Predictions of a model fitted to DFT for known or invented materials (not calculations)

## Ba2Gd(SmO3)2Cl in P21/m, at 300 K
ML-r2SCAN results
isochoric heat capacity: 1.94 MJ/(m³ K)

## DyBi2O4F in P4/mmm, at 300 K
ML-r2SCAN results
isochoric heat capacity: 2.30 MJ/(m³ K)

## neodymium pyrogermanate in C2/m, monoclinic, at 300 kelvin
ML-r2SCAN results
isochoric heat capacity: 2.07 MJ/(m³ K)

## FrZn(HSeO3)2Br in P2/c, monoclinic, at 300 kelvin
ML-r2SCAN results
isochoric heat capacity: 1.69 MJ/(m³ K)

## AgTiSbO5 in C2/c, monoclinic, at 300 kelvin
ML-r2SCAN results
isochoric heat capacity: 2.48 MJ/(m³ K)

## Ba3Na7SnAu9SeS11 in C2/m, monoclinic, at 300 kelvin
ML-r2SCAN+rVV10 results
isochoric heat capacity: 1.55 MJ/(m³ K)

## Y2SiHgS6 in P6_3/mmc, hexagonal, at 300 kelvin
ML-r2SCAN results
isochoric heat capacity: 1.55 MJ/(m³ K)

## LiCaRhH6 in F-43m, cubic, at 300 kelvin
ML-r2SCAN results
isochoric heat capacity: 2.14 MJ/(m³ K)

## MgTaSbO6 in P-31c, trigonal, at 300 kelvin
ML-r2SCAN results
isochoric heat capacity: 2.63 MJ/(m³ K)

## Lu2MnSe4 spinel, at 300 kelvin
ML-r2SCAN results
isochoric heat capacity: 1.51 MJ/(m³ K)

## Ag2GeO3 in P212121, at 300 K
ML-r2SCAN results
isochoric heat capacity: 2.37 MJ/(m³ K)

## CaBiGa3O7 in Cmme, orthorhombic, at 300 kelvin
ML-r2SCAN results
isochoric heat capacity: 2.33 MJ/(m³ K)

## Ba2ErRuO6 in Fm-3m, at 300 K
ML-r2SCAN results
isochoric heat capacity: 2.38 MJ/(m³ K)

## Cu3NbSe3Te in R3m, at 300 K
ML-r2SCAN results
isochoric heat capacity: 1.66 MJ/(m³ K)

## Nd2P4H4C5N12 in P2_1, monoclinic, at 300 kelvin
ML-r2SCAN results
isochoric heat capacity: 1.82 MJ/(m³ K)

## SrCa5S6 in C2/m, monoclinic, at 300 kelvin
ML-r2SCAN+rVV10 results
isochoric heat capacity: 1.62 MJ/(m³ K)

## PaSnF5 in C2/c, at 300 K
ML-r2SCAN+U results
isochoric heat capacity: 2.02 MJ/(m³ K)

## barium molybdate in Pnma, orthorhombic, at 300 kelvin
ML-r2SCAN results
isochoric heat capacity: 1.87 MJ/(m³ K)

## Mg3Ti2PS2N5 in C2/c, monoclinic, at 300 kelvin
ML-r2SCAN results
isochoric heat capacity: 2.39 MJ/(m³ K)

## Ra6Ga2Ni5Te15O3 in Cm, at 300 K
ML-r2SCAN+U results
isochoric heat capacity: 1.34 MJ/(m³ K)

## K9Hf7TiCu7Te24 in P1, triclinic, at 300 kelvin
ML-r2SCAN results
isochoric heat capacity: 1.25 MJ/(m³ K)

## YTh7Mg10N17 in Pnma, at 300 K
ML-r2SCAN results
isochoric heat capacity: 2.40 MJ/(m³ K)

## Re2SiO6 in P-31m, trigonal, at 300 kelvin
ML-r2SCAN results
isochoric heat capacity: 2.97 MJ/(m³ K)

## NpAs2O7 in P2_1, monoclinic, at 300 kelvin
ML-r2SCAN+U results
isochoric heat capacity: 1.87 MJ/(m³ K)

## FeIn2GeO6 in R3, rhombohedral, at 300 kelvin
ML-r2SCAN+U results
isochoric heat capacity: 2.85 MJ/(m³ K)

## FrPH in P1, triclinic, at 300 kelvin
ML-r2SCAN+rVV10 results
isochoric heat capacity: 1.03 MJ/(m³ K)

## BaLuCuSe3 in P1, triclinic, at 300 kelvin
ML-r2SCAN+rVV10 results
isochoric heat capacity: 1.58 MJ/(m³ K)

## ordered Sr0.2Ca0.8Te in C2/m, monoclinic, at 300 kelvin
ML-r2SCAN+rVV10 results
isochoric heat capacity: 1.22 MJ/(m³ K)

## Sc2Ag2Te5PRh in P-1, triclinic, at 300 kelvin
ML-r2SCAN results
isochoric heat capacity: 1.54 MJ/(m³ K)

## CoRh4C2O10 in P2_1/c, monoclinic, at 300 kelvin
ML-r2SCAN+U results
isochoric heat capacity: 2.72 MJ/(m³ K)

## RbCuPSe4 in I-4, at 300 K
ML-r2SCAN+rVV10 results
isochoric heat capacity: 1.35 MJ/(m³ K)

## Ba6CaMg2Bi6 in P1, at 300 K
ML-r2SCAN+rVV10 results
isochoric heat capacity: 1.01 MJ/(m³ K)